# A fitted model's guesses for possibly hypothetical materials (not simulated directly)

compound & method & remark & electron injection barrier [eV] \\
\hline
cubic TiW (110) [bcc (110)] on cubic ThO$_{2}$ (110), coincidence cell 2 & ML-r²SCAN+rVV10 with HSE06 band edges & this method failed a lab check & 1.41 \\
P63/mmc Ti2InN(10-10) on I23 Bi12SiO20(110) & ML-r²SCAN+rVV10 with HSE06 band edges & this method failed a lab check & 0.86 \\
Pm-3m HfIr3(100) on F-43m GaAs(110) & ML-r²SCAN+rVV10 with HSE06 band edges & this method failed a lab check & 0.59 \\
cubic Co$_{2}$FeAl (110) on tetragonal AgAlTe$_{2}$ (110), coincidence cell 3 & ML-r²SCAN+rVV10 with HSE06 band edges & this method failed a lab check & 0.81 \\
hexagonal NbN (10-11) on tetragonal ZnGa$_{2}$Se$_{4}$ (100) & ML-r²SCAN+rVV10 with HSE06 band edges & this method failed a lab check & 1.14 \\
cubic Ag (100) on rhombohedral ScBO$_{3}$ (10-14), coincidence cell 2 & ML-r²SCAN+rVV10 with HSE06 band edges & this method failed a lab check & 2.00 \\
monoclinic Co$_{2}$Al$_{9}$ (001) on orthorhombic Bi$_{2}$TeO$_{5}$ (100) & ML-r²SCAN+rVV10 with HSE06 band edges & this method failed a lab check & 0.60 \\
tetragonal MnAl (201) on cubic BaF$_{2}$ (111) & ML-r²SCAN+rVV10 with HSE06 band edges & this method failed a lab check & 2.18 \\